Task: estimate the ML-r²SCAN+rVV10 with HSE06 band edges result for the point defect Al_Ti in CdTiSbP (space group Cc) (remark: further charges may be stable).
Answer: acceptor level (0/-1) above Ev 0.08 eV